Crystal; Space group; Functional; Result
trigonal AlZrGe₄; No. 164; ML-r2SCAN; plasma energy ħω_p (r2SCAN) 3.5 eV
monoclinic Hf₃Y₂Si₄; No. 14; ML-r2SCAN; plasma frequency 2.3 eV
trigonal Ta₆Zr₃C₈; No. 162; ML-r2SCAN; plasma frequency 3.8 eV
Hf4RuCu; P4/mmm; ML-r2SCAN; plasma frequency 3.8 eV